Machine-learning estimates, not calculations

HfRu (100)/cadmium (10-11) by ML-r2SCAN+rVV10 → work of separation 3.2 J/m²
indium monoselenide (0001) [P-6m2]/magnesium antimonide (0001) by ML-r2SCAN+rVV10 → work of separation 0.4 J/m²
ZrRu (100)/silver indium sulfide (110) by ML-r2SCAN+rVV10 (remark: this method failed a lab check: work of separation) → work of separation 2.8 J/m²
molybdenum mononitride (10-10)/IrGe (001) by ML-r2SCAN+rVV10 → work of separation 2.7 J/m²
La(001) on B-ended ZrB2(0001) (aluminium diboride structure) by ML-r2SCAN+rVV10 (remark: this method has passed no lab check, and failed one on pairs that react) → work of separation 4.5 J/m²
I4/mcm Hf2Ge(112) on Fd-3m ZrMo2(111) by ML-r2SCAN+rVV10 → work of separation 5.3 J/m²
interface between Pt3Sn (111) and ceria (110) by ML-r2SCAN+rVV10 (remark: this method failed a lab check: a work of adhesion's change between two substrates) → work of separation 1.1 J/m²
tantalum (110)/Ni2In3 (0001) by ML-r2SCAN+rVV10 → work of separation 3.1 J/m²
cadmium oxide (100)/MgAl2Se4 (0001) by ML-r2SCAN+rVV10 → work of separation 0.4 J/m²
Gd2BiO2 (001)/titanium nitride (100) by ML-r2SCAN+rVV10 → work of separation 2 J/m²
aluminum (110)/SRO (010) by ML-r2SCAN+rVV10 → work of separation 3.6 J/m²
zinc selenide (111)A/praseodymium bromide (10-10) by ML-r2SCAN+rVV10 → work of separation 0.3 J/m²
interface between nickel (111) and vanadium disilicide (11−21) by ML-r2SCAN+rVV10 (remark: this method has passed no lab check, and failed one on pairs that react) → work of separation 4.8 J/m²
CoSn (20-21)/FeNi (001) by ML-r2SCAN+rVV10 → work of separation 3.5 J/m²
Pt2Ge (10-11)/lutetium nitride (100) by ML-r2SCAN+rVV10 (remark: this method failed a lab check: work of separation) → work of separation 2.3 J/m²
strontium stannate (001)/lanthanum scandate (100) by ML-r2SCAN+rVV10 → work of separation 3 J/m²